Predictions of a model fitted to DFT for known or invented materials (not simulated directly).

With ML-r2SCAN, we obtain for ZnCuP (R3m) a daylight transmittance of a 10 nm film of 33.3 %. With ML-r2SCAN, we obtain for Ca2Al2Zn2Ni3 (I-42m) a daylight transmittance of a 10 nm film of 30.9 %. With ML-r2SCAN, we obtain for GaAc₂Si (Amm2) a daylight transmittance of a 10 nm film of 23.9 %. With ML-r2SCAN, we obtain for AuPdV (Cm) a daylight transmittance of a 10 nm film of 16.8 %. With ML-r2SCAN+rVV10, we obtain for Ba₃SbO (Pm3̄m) a daylight transmittance of a 10 nm film of 72.4 %. Calculations on CdMnSc₂C (P4/mmm) with ML-r2SCAN yield a daylight transmittance of a 10 nm film of 31.0 %. Calculations on Cu₇Mo (Fm3̄m) with ML-r2SCAN yield a daylight transmittance of a 10 nm film of 17.8 %. Calculations on Al₄Ag₄Li₃ (I4̄3m) with ML-r2SCAN yield a daylight transmittance of a 10 nm film of 21.9 %. Calculations on Sn₄W₃CaLa₂ (P4̄m2) with ML-r2SCAN yield a daylight transmittance of a 10 nm film of 24.2 %. Calculations on CuGa₄Mg₅ (P4/mmm) with ML-r2SCAN yield a daylight transmittance of a 10 nm film of 29.0 %. With ML-r2SCAN+rVV10, we obtain for Ba2YFeBi (P4/mmm) a daylight transmittance of a 10 nm film of 34.6 %. With ML-r2SCAN, we obtain for AuMg₂Ca₈ (C2/m) a daylight transmittance of a 10 nm film of 55.5 %. Calculations on Hf2Zr3Ru (Pmc21) with ML-r2SCAN yield a daylight transmittance of a 10 nm film of 20.0 %. With ML-r2SCAN+rVV10, we obtain for BiSr₂Ba₂SbN (I4mm) a daylight transmittance of a 10 nm film of 73.1 %. With ML-r2SCAN+rVV10, we obtain for ZnPd₂RhLi₄ (P6̄m2) a daylight transmittance of a 10 nm film of 29.3 %. Calculations on Au₉Ru₃Ga₂V₁₃Zr₂Ba₄ (P6̄m2) with ML-r2SCAN yield a daylight transmittance of a 10 nm film of 22.3 %. With ML-r2SCAN, we obtain for RhMn₃Si (P2₁3) a daylight transmittance of a 10 nm film of 21.5 %. Calculations on Rh₃Ni₁₈Cd₆Zn₆Nd (P6̄2m) with ML-r2SCAN yield a daylight transmittance of a 10 nm film of 26.1 %. With ML-r2SCAN, we obtain for Ir₄Cr₃ (I4/mmm) a daylight transmittance of a 10 nm film of 11.4 %. With ML-r2SCAN, we obtain for Y2V9Al (P4/mmm) a daylight transmittance of a 10 nm film of 20.0 %. Calculations on PtRu₄La₂B₄ (Fmmm) with ML-r2SCAN yield a daylight transmittance of a 10 nm film of 27.4 %. Calculations on Co₃FeEr₂Y₂ (P4/mmm) with ML-r2SCAN yield a daylight transmittance of a 10 nm film of 23.3 %. With ML-r2SCAN, we obtain for CrMn2SnN (P4/mmm) a daylight transmittance of a 10 nm film of 25.8 %. With ML-r2SCAN, we obtain for Ba2ZnSn3 (Pmm2) a daylight transmittance of a 10 nm film of 28.5 %.